ML estimates (not calculations):

- Th₂ZnBi₅ intermetallic [I4mm, #107]: ML-r2SCAN+rVV10 density of states at the Fermi energy including spin-orbit interaction 0.415 per eV per atom
- silver indium selenide Ag₂InSe₃ [Cc, #9]: ML-r2SCAN+rVV10 reflectance at the dip 10.8 %
- yttrium oxyorthosilicate (Y₂SiO₅) [C2/c, #15], Hᵢ center: ML-r2SCAN, against HSE06's band edges trap depth of the deepest defect level, relative to the nearest band edge 2.32 eV
- NiRh3Ga2 [P-3m1]: ML-r2SCAN meta-GGA interband ε2 at 1.25 eV 30.9